Machine-learning estimates, not calculations

Task: estimate the surrogate HSE06 result for Mg on Zr's site next to W on Zr's site in monoclinic ZrO2 (P21/c) (remark: shallow levels aren't counted).
Answer: E(0/+2) - E_VBM 0.98 eV